Neural-network predictions for possibly hypothetical materials (not first-principles results)

## Ti₅VFe₄ (1 0 2) surface (P4/mmm)
ML-r2SCAN results
F adsorption energy (r2SCAN): -2.64 eV

## Rh₄SnTe₅ (101̄4) surface (R3̄m)
an ML model of the study of adsorption in HSE06+D4 (starting from r2SCAN+rVV10's structures) results
oxygen adsorption energy E_ads at the HSE06-D4 level: 1.54 eV